Neither calculated nor measured, every value below is a machine-learned model's estimate of what the named method would find. Some random noise has been added.

As for the thulium/SiGe (110) heterointerface hosting the H_i defect (remark: an idealized interface), the energy of segregation (dopant at the optimal interface site minus dopant in the semiconductor) with surrogate DFT-r2SCAN comes out at about -2.30 eV.
Surrogate DFT-r2SCAN predicts the best-site segregation energy for the Te-on-Si substitution at the interface that silicon (111) forms with Zr<sub>5</sub>Si<sub>3</sub> (Mn5Si3 type) (remark: an idealized interface) to be -2.0 eV.
Checked the surrogate DFT-r2SCAN bulk-to-interface transfer energy (dopant energy at the best interface site minus that in the semiconductor) for an interstitial Li atom at the buried interface of barium monogermanide-covered silicon (001) (remark: an idealized interface) and got about -0.4 eV.
For reference, the surrogate DFT-r2SCAN segregation energy (dopant energy at the best interface site minus that inside the semiconductor) for an interface between molybdenum disilicide and germanium (110) containing a single F interstitial (remark: an idealized interface) is about -1.9 eV.
The segregation energy per atom (most stable interface position minus a position inside the semiconductor) that surrogate DFT-r2SCAN assigns to Te at a site normally held by Si at the interface that silicon (111) forms with Pt<sub>2</sub>Sn<sub>3</sub> (relaxed from COD 1522860) (remark: an idealized interface) is -1.86 eV.
Our surrogate DFT-r2SCAN estimate of the segregation energy (dopant energy at the best interface site minus that inside the semiconductor) for the S interstitial at the junction of Y<sub>3</sub>Si<sub>5</sub> (AlB2 type with ordered vacancies) and germanium (111) (remark: an idealized interface) is -2.86 eV.
If surrogate DFT-r2SCAN is used for one Mn atom in an interstitial position at the interface between nickel disilicide and germanium (111) (remark: an idealized interface), the resulting segregation energy (final minus initial energy as the dopant leaves the semiconductor interior for the best interface site) is about -3.5 eV.
Turning to a single F interstitial at the interface between platinum and silicon (110) (remark: an idealized interface), the surrogate DFT-r2SCAN segregation energy amounts to about -2.1 eV.
